These calculated values have been blurred a little, so none is exact.

In this work, the impurity energy at the interface relative to the Ge interior for Si0.5Ge0.5 on Ge(001) with a substitutional Sn impurity (Ge or Si site) at the interface (at a coverage of 0.78 × 10¹⁴ atoms cm⁻²) (remark: the alloy is an ordered stand-in) at the approximate r²SCAN level is about 0.0 eV.
For an interfacial Bi_Ge or Bi_Si defect in the Si0.5Ge0.5/Si(001) heterostructure (at a coverage of 0.84 × 10¹⁴ atoms cm⁻²) (remark: the alloy is an ordered stand-in), we find the approximate r²SCAN impurity energy at the interface relative to the Si interior to be 0.0 eV.
Question: For an interstitial chlorine impurity at the film-substrate interface of Si0.5Ge0.5 on Si(111) (at a coverage of 0.65 × 10¹⁴ atoms cm⁻²) (remark: the alloy is an ordered stand-in), what is the impurity energy at the interface relative to the Si interior in approximate r²SCAN? Answer: -0.37 eV.
For the impurity energy at the interface relative to the Ge interior for Si0.5Ge0.5 on Ge(001) with a substitutional Tl impurity (Ge or Si site) at the interface (at a coverage of 0.78 × 10¹⁴ atoms cm⁻²) (remark: the alloy is an ordered stand-in), the approximate r²SCAN value is about 0.1 eV.
In the case of an interstitial fluorine atom at the interface of In0.5Al0.5As grown on (001)-oriented In0.5Ga0.5As (at a coverage of 1.44 × 10¹⁴ atoms cm⁻²), the interfacial segregation energy relative to bulk In0.5Ga0.5As from approximate HSE06 is about -0.71 eV.
For a system consisting of an interfacial Te_Ge or Te_Si defect in the Si0.75Ge0.25/Si(001) heterostructure (at a coverage of 1.69 × 10¹⁴ atoms cm⁻²) (remark: the alloy is an ordered stand-in), the approximate r²SCAN impurity energy at the interface relative to the Si interior is about -0.11 eV.
Result for Ge in place of Ga or In at the interface of In0.5Ga0.5P on GaAs(001) (1.56×10¹⁴ per cm²), approximate r²SCAN level, interfacial segregation energy relative to bulk GaAs: 0.0 eV.
As for Zn substituting for Al or Ga at the Al0.25Ga0.75As/GaAs(001) interface (at a coverage of 0.78 × 10¹⁴ atoms cm⁻²), the interfacial segregation energy relative to bulk Al0.25Ga0.75As with approximate r²SCAN comes out at -0.03 eV.
Within approximate HSE06, the interfacial segregation energy relative to bulk Si0.5Ge0.5 for Tl in place of Ge or Si at the interface of Si0.5Ge0.5 on Si(001) (1.69×10¹⁴ per cm²) (remark: the alloy is an ordered stand-in) comes to about 0.1 eV.
For the impurity energy at the interface relative to the Si interior for Se substituting for Ge or Si at the Ge/Si(110) heterointerface (at a coverage of 1.59 × 10¹⁴ atoms cm⁻²), the approximate HSE06 value is about -0.1 eV.
With approximate r²SCAN, the interfacial segregation energy relative to bulk Al0.5Ga0.5As for Mn substituting for Al or Ga at the Al0.5Ga0.5As/GaAs(001) interface (at a coverage of 1.56 × 10¹⁴ atoms cm⁻²) is about -0.02 eV.
For the interfacial segregation energy relative to bulk In0.25Ga0.75As for Sn substituting for Ga or In at the In0.25Ga0.75As/GaAs(001) interface (at a coverage of 0.78 × 10¹⁴ atoms cm⁻²), the approximate r²SCAN value is 0.06 eV.
Within the approximate HSE06 approximation, the impurity energy at the interface relative to the Si interior for an interstitial chlorine impurity at the film-substrate interface of Si0.75Ge0.25 on Si(001) (at a coverage of 1.69 × 10¹⁴ atoms cm⁻²) (remark: the alloy is an ordered stand-in) takes the value -0.1 eV.
Within the approximate r²SCAN approximation, the interfacial segregation energy relative to bulk In0.5Ga0.5P for an interstitial hydrogen atom at the interface of In0.5Ga0.5P grown on (001)-oriented GaAs (at a coverage of 1.56 × 10¹⁴ atoms cm⁻²) takes the value 0.07 eV.
For an interstitial hydrogen impurity at the film-substrate interface of Si0.5Ge0.5 on Ge(001) (at a coverage of 1.55 × 10¹⁴ atoms cm⁻²) (remark: the alloy is an ordered stand-in), the approximate HSE06 impurity energy at the interface relative to the Ge interior is about -0.16 eV.
